Task: estimate the ML-r²SCAN result for W3Be4Si4 in Immm.
Answer: formation energy from the elements -0.04 eV per atom

Q: What does ML-r²SCAN give for tetragonal Ca5Fe2Ge in I4/mcm, tetragonal?
A: The formation energy from the elements is -0.08 eV per atom.